# ML estimates for known or invented materials (not calculations)

With ML-DFT-r2SCAN, we obtain for LaPtAg2 (Cmcm) a shear modulus G of 26.1 GPa.